Approximate values: calculated results with some random noise added.

When a tetragonal KInTe2(100)/trigonal Ge2Sb2Te5(0001) heterostructure is treated with approximate r2SCAN+rVV10 with HSE06 band edges, the VBO (KInTe2 relative to Ge2Sb2Te5) is -0.8 eV.
With approximate DFT-HSE06, the CBO (Si0.5Ge0.5 relative to Si) for the Si0.5Ge0.5/Si(111) heterointerface (remark: the alloy is an ordered stand-in) is 0.21 eV.
At the approximate DFT-HSE06 level, the energy of the highest saddle point for an impurity jump for diffusion of the O_F-V_F complex in YF3 (yttrium fluoride) (Pnma, no. 62, orthorhombic, neutral) is about 0.3 eV.
Modelling diffusion of the Al_Ag-V_Ag complex in Ag (silver) with approximate DFT-r2SCAN, one finds that the Qd is 1.46 eV.
This section concerns LaAl0.25Sc0.75O3/BaHf0.25Ti0.75O3 grown on LaAl0.25Sc0.75O3(001) (remark: this method failed a lab check: barrier for electrons), whose CBO (BaHf0.25Ti0.75O3 relative to LaAl0.25Sc0.75O3) in approximate dielectric-dependent hybrid + spin-orbit coupling is about -2.79 eV.
In the approximate DFT-r2SCAN description of Be_Ge or Be_Si at the Si0.5Ge0.5/Ge(001) heterointerface (impurity sheet density 1.55×10¹⁴ cm⁻²) (remark: the alloy is an ordered stand-in), the energy on the Si site in the first atomic layer of Si0.5Ge0.5 relative to the main interface site is 0.23 eV.
We report the approximate DFT-HSE06 triple donor level (2+/3+) below Ec for Cl on O's site next to N on O's site in monoclinic ZrO2 (P21/c) (remark: the host may rearrange around Cl_O–N_O(+2)) as about 2.71 eV.
The entry for the complex formed by a substitutional sulfur impurity at the arsenic site and a vacancy on the arsenic sublattice in GaAs (gallium arsenide) (remark: the host may rearrange around S_As–v_As(0); S_As–v_As can rearrange into a lower defect; v_As can rearrange into a lower defect) records the approximate DFT-HSE06 pair binding energy (positive = bound) for neutral defects as about 1.00 eV.
According to approximate DFT-HSE06, the energy to move the impurity from the Si0.25Ge0.75 interior to the germanium interior for Pb in place of Ge or Si at the interface of Ge on Si0.25Ge0.75(001) (1.59×10¹⁴ per cm²) (remark: the alloy is an ordered stand-in) equals about 0.1 eV.
As for substitutional In on the Al or Ga site at the Al0.25Ga0.75As/GaAs(001) heterointerface (impurity sheet density 1.56×10¹⁴ cm⁻²), the band offset shift (Al0.25Ga0.75As − GaAs) with approximate DFT-HSE06 comes out at 0.0 eV.
If you need the Schottky barrier to the valence band for Pm-3m NiAl(110) on I4/mmm Bi2O2Se(103) (remark: this method failed a lab check: a barrier's change between two metals on one substrate), approximate r2SCAN+rVV10 with HSE06 band edges gives about 1.03 eV.
In the case of the Al impurity occupying Si site 6 in the amorphous Ti0.33Si0.67 contact film on Si (sample 1, neighbouring atoms: 5 Ti and 3 Si), the electron injection barrier shift from approximate r2SCAN (VASP, relaxed) is about 0.11 eV.
